Machine-learning estimates, not calculations

We ran ML-predicted r2SCAN+rVV10 on P63/mmc NiAs(10-10) on R-3c InBO3(10-11) (remark: this method failed a lab check: work of separation) and found that its work of separation is 0.7 J/m^2. We ran ML-predicted r2SCAN+rVV10 on WS2(0001) (P6_3/mmc) deposited on BaBiO3(001) (C2/m) and found that its work of separation is 0.3 J/m^2. When Tl(0001) on N-ended MoN(11−20) (δ-MoN structure) is calculated with ML-predicted r2SCAN+rVV10 (remark: this method has passed no lab check, and failed one on pairs that react), the work of separation is 0.9 J/m^2. When Pd16S7(110) (I-43m) deposited on Ca3PN(110) (Pm-3m) is calculated with ML-predicted r2SCAN+rVV10 (remark: this method failed a lab check: work of separation), the work of separation is 2.3 J/m^2. We ran ML-predicted r2SCAN+rVV10 on TiH2(101) (I4/mmm) deposited on Nb5Se4(110) (I4/m) and found that its work of separation is 1.3 J/m^2. We ran ML-predicted r2SCAN+rVV10 on CaHI(001) (P4/nmm) deposited on BiOCl(001) (P4/nmm) and found that its work of separation is 0.3 J/m^2. When TaIr3(100) (Pm-3m) deposited on VFeSb(100) (F-43m) is calculated with ML-predicted r2SCAN+rVV10 (remark: this method failed a lab check: work of separation), the work of separation is 4.6 J/m^2. We ran ML-predicted r2SCAN+rVV10 on TlAgTe(001) (Pnma) deposited on SrCl2(111) (Fm-3m) and found that its work of separation is 0.2 J/m^2. When La(111) on top of LaAlO3(10−14) is calculated with ML-predicted r2SCAN+rVV10 (remark: this method failed a lab check: a work of adhesion's change between two substrates), the work of separation is 2 J/m^2. When Ti2AlN(0001) (P6_3/mmc) deposited on CuSe2(010) (Pnnm) is calculated with ML-predicted r2SCAN+rVV10, the work of separation is 3.7 J/m^2. When Ti8C5(01-12) (R-3m) deposited on YF3(010) (Pnma) is calculated with ML-predicted r2SCAN+rVV10 (remark: this method failed a lab check: work of separation), the work of separation is 0.7 J/m^2. When Cu(110) (Fm-3m) deposited on LiH(100) (Fm-3m) is calculated with ML-predicted r2SCAN+rVV10 (remark: this method failed a lab check: work of separation), the work of separation is 1.3 J/m^2. When Pm-3m Ti3AlC(100) on Pm-3n Nb3Sn(100) is calculated with ML-predicted r2SCAN+rVV10, the work of separation is 3.3 J/m^2. We ran ML-predicted r2SCAN+rVV10 on Ca(110) (Fm-3m) deposited on KDyS2(10-14) (R-3m) (remark: this method failed a lab check: work of separation) and found that its work of separation is 1 J/m^2. We ran ML-predicted r2SCAN+rVV10 on LaPd3(100) (Pm-3m) deposited on TaB(001) (Cmcm) and found that its work of separation is 4.2 J/m^2. We ran ML-predicted r2SCAN+rVV10 on ScPt3(111) (Pm-3m) deposited on BeO(0001)A (P6_3mc) (remark: this method failed a lab check: work of separation) and found that its work of separation is 2.4 J/m^2. When Cmce Ga(001) on I4/mmm Gd2BiO2(103) is calculated with ML-predicted r2SCAN+rVV10, the work of separation is 1.1 J/m^2. We ran ML-predicted r2SCAN+rVV10 on Os(10-10) (P6_3/mmc) deposited on CaCN2(01-12) (R-3m) (remark: this method failed a lab check: work of separation) and found that its work of separation is 1.1 J/m^2. We ran ML-predicted r2SCAN+rVV10 on ZrSe2(0001) (P-3m1) deposited on RbHoO2(10-11) (R-3m) and found that its work of separation is 0.3 J/m^2. When Ru(10-10) (P6_3/mmc) deposited on ZrN(100) (Fm-3m) is calculated with ML-predicted r2SCAN+rVV10, the work of separation is 3.5 J/m^2. We ran ML-predicted r2SCAN+rVV10 on R-3m Y2C(10-14) on Cmcm YSi(001) and found that its work of separation is 1.5 J/m^2. When I41/a CaZnF4(112) on R-3m Bi2Te3(0001) is calculated with ML-predicted r2SCAN+rVV10, the work of separation is 0.3 J/m^2. We ran ML-predicted r2SCAN+rVV10 on Y3Ge5(010) (Fdd2) deposited on DyH2(110) (Fm-3m) and found that its work of separation is 1.4 J/m^2. When NbB2(11-20) (P6/mmm) deposited on Pt2Ge(10-10) (P-62m) is calculated with ML-predicted r2SCAN+rVV10, the work of separation is 3.7 J/m^2. We ran ML-predicted r2SCAN+rVV10 on Fm-3m ZrB12(110) on Fm-3m GeTe(110) (remark: this method failed a lab check: work of separation) and found that its work of separation is 1.7 J/m^2. When P63/mmc Tc(10-10) on Cmcm Sr3Sn2O7(100) is calculated with ML-predicted r2SCAN+rVV10 (remark: this method failed a lab check: work of separation), the work of separation is 1.3 J/m^2. We ran ML-predicted r2SCAN+rVV10 on Ni(100) (Fm-3m) deposited on LuS(100) (Fm-3m) and found that its work of separation is 2.7 J/m^2. When Pt2Si3(0001) (P6_3/mmc) deposited on CuAu3(111) (Pm-3m) is calculated with ML-predicted r2SCAN+rVV10, the work of separation is 2.3 J/m^2. When Ba2HfS4(001) (I4/mmm) deposited on InF3(10-14) (R-3c) is calculated with ML-predicted r2SCAN+rVV10, the work of separation is 1.3 J/m^2. We ran ML-predicted r2SCAN+rVV10 on Al(111) on TiO2-ended SrTiO3(001) (cubic perovskite structure) (remark: this method failed a lab check: a work of adhesion's change between two substrates) and found that its work of separation is 1.4 J/m^2. We ran ML-predicted r2SCAN+rVV10 on Fm-3m CoSi2(110) on P63/mmc Ti2AlC(0001) and found that its work of separation is 4.8 J/m^2. We ran ML-predicted r2SCAN+rVV10 on P4/mmm BaNb4O6(001) on I41/amd ScVO4(110) (remark: this method failed a lab check: work of separation) and found that its work of separation is 1.1 J/m^2.